crystal, method, interfacial dipole energy [eV]
"P-43m Cu3NbSe4(110)/P3_121 GeO2(01-11) interface, lattice match 2", ML-r2SCAN+rVV10, -1.4